MgAlH5 (magnesium aluminum hydride) (Pna21, no. 33); ML-r²SCAN+SOC; r2SCAN gap with the coupling: 3.75 eV
CaC2S2O6F6 (R-3); ML-r²SCAN+SOC; r2SCAN gap with the coupling: 7.48 eV
S13H18F3NO4 (P21, no. 4); ML-r²SCAN+SOC; r2SCAN gap with the coupling: 3.04 eV
RbH2PO4 (P21/m); ML-r²SCAN+SOC; r2SCAN gap with the coupling: 6.00 eV
LaCu3S3 (lanthanum copper sulfide) (Immm, no. 71); ML-r²SCAN+SOC; r2SCAN gap with the coupling: 0.98 eV
Ag2TeO3 (silver tellurite) (P21/c, no. 14); ML-r²SCAN+SOC; r2SCAN gap with the coupling: 2.13 eV
Ca2V2O7 (calcium pyrovanadate) (P-1, no. 2); ML-r²SCAN+SOC; r2SCAN gap with the coupling: 3.27 eV
LiCu3TiSe4 (lithium copper titanium selenide) (P-43m, no. 215); ML-r²SCAN+SOC; r2SCAN gap with the coupling: 1.56 eV
MgSe (magnesium selenide) (P42/mnm, no. 136); ML-r²SCAN+SOC; r2SCAN gap with the coupling: 3.21 eV
La3Os2O9 (lanthanum osmium oxide) (P-1, no. 2); ML-r²SCAN+SOC; r2SCAN gap with the coupling: 0.45 eV
HCl (hydrogen chloride) (P1, no. 1); ML-r²SCAN+SOC; r2SCAN gap with the coupling: 6.61 eV
RaWO2F4 (P2/c, no. 13); ML-r²SCAN+SOC; r2SCAN gap with the coupling: 4.55 eV